{"formula": "Sr2YZn4Si4 (strontium yttrium zinc silicide)", "sg": "Immm", "xc": "ML-r2SCAN", "absorption cross section per unit volume of a small sphere in water from 400 to 700 nm [μm²/μm³]": 12}